Properties predicted by machine learning for known or invented materials (not simulated directly)

When the (001) surface of orthorhombic Cs2PdO3 (Pmmn) (from the bulk band edges) is calculated with ML-hybrid DFT (HSE06), the ionization potential (IP) is 3.41 eV.
We ran ML-r2SCAN with HSE06 band edges on interstitial Ca in CaGeO3 (P21/c) (in the growth that favours it most) (remark: further charges may be stable) and found that its energy of defect formation with the Fermi level at the gap centre is 1.40 eV.
When monoclinic MnAl3Ge (Cm) is calculated with ML-DFT (r2SCAN), the estimated E_g is 0.00 eV.
We ran ML-DFT (r2SCAN) on a film of crystalline Zr3AlC4 on amorphous HfO2, interfacial oxygen 4.5 nm⁻² (remark: a learned potential made the glass) and found that its work per unit area to separate the interface without relaxation is 3.39 J/m^2.
When Bi(0001) on MgTiO3(10−14) is calculated with ML-r2SCAN+rVV10 with HSE06 band edges, the φ_Bn is 1.21 eV.
We ran ML-PBEsol with spin–orbit coupling on hexagonal Ta4Nb2Ge3C4 (P63/mmc) and found that its intrinsic resistivity at 300 K is 32.8 micro-ohm cm.
We ran ML-HSE06 with spin–orbit coupling on the junction between GaAs1−xPx (x = 0.875) and HgxZn1−xSe (x = 0.125) (substrate: In0.25Al0.75As(110)) (remark: this method failed a lab check) and found that its CBO (Hg0.125Zn0.875Se − GaAs0.125P0.875) is -0.18 eV.
We ran ML-DFT (r2SCAN) on the (10-12) surface of trigonal Li2TiN2 (P-3m1) and found that its ionization potential (IP) is 3.30 eV.
We ran ML-DFT (r2SCAN) on the (110) surface of CdZnO2 (I-42d) and found that its E_surf is 1.07 J/m^2.
When the (010) surface of monoclinic SrZn2PN (C2/m) is calculated with ML-r2SCAN+rVV10, the E_surf is 1.09 J/m^2.
When rhombohedral Ge2NbS6 (R-3) is calculated with ML-hybrid DFT (HSE06), the estimated E_g is 0.19 eV.
We ran ML-r2SCAN+rVV10 on the Ba4Sb2O(101)/TiS2(0001) interface (remark: this method failed a lab check) and found that its work per unit area to separate the interface into two free surfaces is 1.00 J/m^2.